Q: What does ML-DFT (r2SCAN) give for Ga12NiRh2Sn [R3, no. 146]?
A: The plasma frequency ωp is 3.97 eV.

Task: estimate the ML-DFT (r2SCAN) result for CuNi2PdRh2Ta2Te12 [P1, no. 1].
Answer: predicted bandgap energy 0.00 eV